Output of a DFT surrogate for real and hypothetical materials.

Within ML-HSE06 with spin–orbit coupling, the InAs1−xPx (x = 0.5625)–Zn0.375Cd0.125Mg0.5Se heterointerface, (001) orientation, at the in-plane lattice constant of AlAs0.5P0.5 (remark: this method failed a lab check) is found to have an electron barrier from the first layer into the second of 0.52 eV.
Within ML-HSE06 with spin–orbit coupling, the AlAs1−xSbx (x = 0.5)–InAs1−xPx (x = 0.8125) heterointerface, (001) orientation, at the in-plane lattice constant of ZnTe (remark: this method failed a lab check) is found to have an electron barrier from the first layer into the second of -0.73 eV.
the AlxGa1−xSb (x = 0.5)–AlAs heterointerface, (001) orientation, at the in-plane lattice constant of AlAs was studied in ML-HSE06 with spin–orbit coupling (remark: this method failed a lab check), where its electron barrier from the first layer into the second equals 0.06 eV.
Within ML-HSE06 with spin–orbit coupling, the Al0.125Ga0.875As0.8125P0.1875–InAs heterointerface, (110) orientation, at the in-plane lattice constant of ZnTe (remark: this method failed a lab check) is found to have an electron barrier from the first layer into the second of -0.15 eV.
Within ML-HSE06 with spin–orbit coupling, In0.1875Al0.8125As/Zn0.0625Cd0.625Mg0.3125S on Si(001) (remark: this method failed a lab check) is found to have an electron barrier from the first layer into the second of -0.41 eV.
the AlxGa1−xAs (x = 0.75)–In0.625Ga0.375As0.25P0.75 heterointerface, (001) orientation, at the in-plane lattice constant of InP was studied in ML-HSE06 with spin–orbit coupling (remark: this method failed a lab check), where its electron barrier from the first layer into the second equals -0.42 eV.
Within ML-HSE06 with spin–orbit coupling, the InxGa1−xP (x = 0.6875)–AlAs1−xPx (x = 0.6875) heterointerface, (001) orientation, at the in-plane lattice constant of GaAs (remark: this method failed a lab check) is found to have an electron barrier from the first layer into the second of -0.15 eV.
Within ML-HSE06 with spin–orbit coupling, the HgxCd1−xS (x = 0.0625)–Hg0.375Mg0.625S0.8125Te0.1875 heterointerface, (001) orientation, at the in-plane lattice constant of InP (remark: this method failed a lab check) is found to have an electron barrier from the first layer into the second of 0.22 eV.
MgS/In0.0625Al0.375Ga0.5625As0.1875P0.8125 on GaAs0.5P0.5(001) was studied in ML-HSE06 with spin–orbit coupling (remark: this method failed a lab check), where its electron barrier from the first layer into the second equals -0.27 eV.
Within ML-HSE06 with spin–orbit coupling, the AlAs1−xPx (x = 0.1875)–InAs heterointerface, (110) orientation, at the in-plane lattice constant of AlAs0.5Sb0.5 (remark: this method failed a lab check) is found to have an electron barrier from the first layer into the second of -0.66 eV.
the Si1−xGex (x = 0.40625)–Si1−xGex (x = 0.875) heterointerface, (001) orientation, at the in-plane lattice constant of Si was studied in ML-HSE06 with spin–orbit coupling (remark: this method failed a lab check), where its electron barrier from the first layer into the second equals 0.20 eV.
Within ML-HSE06 with spin–orbit coupling, the AlxGa1−xAs (x = 0.1875)–In0.25Al0.625Ga0.125As0.1875P0.8125 heterointerface, (001) orientation, at the in-plane lattice constant of AlAs0.75P0.25 (remark: this method failed a lab check) is found to have an electron barrier from the first layer into the second of -0.12 eV.